Estimated by a model fitted to DFT

formula & functional & remark & W$_{sep}$ [J m-2] \\
\hline
bcc W(110)/rhombohedral B$_{6}$As(01$\bar{1}$2) interface & surrogate r2SCAN+rVV10 & this method failed a lab check: work of separation & 3.93 \\
Pm-3m ScRh3(100) on Pca21 PtGeSe(010) & surrogate r2SCAN+rVV10 & this method failed a lab check: work of separation & 2.58 \\
Pnma ThSe2(101) on Pnma AlO2H(100) & surrogate r2SCAN+rVV10 & - & 0.45 \\
cubic SrPd$_{2}$(110)/cubic Cu$_{3}$TaSe$_{4}$(110) interface & surrogate r2SCAN+rVV10 & this method failed a lab check: work of separation & 1.77 \\
fcc Pt(100)/cubic K$_{2}$SnCl$_{6}$(100) interface & surrogate r2SCAN+rVV10 & this method failed a lab check: work of separation & 0.45 \\
hexagonal C(0001)/trigonal SrZn$_{2}$As$_{2}$(0001) interface & surrogate r2SCAN+rVV10 & this method failed a lab check: work of separation & 0.33 \\
cubic PbS(100)/cubic PbTiO$_{3}$(100) interface & surrogate r2SCAN+rVV10 & - & 0.73 \\
C15 MgCu$_{2}$(110)/orthorhombic Si$_{2}$CN$_{4}$(100) interface & surrogate r2SCAN+rVV10 & this method failed a lab check: work of separation & 1.56 \\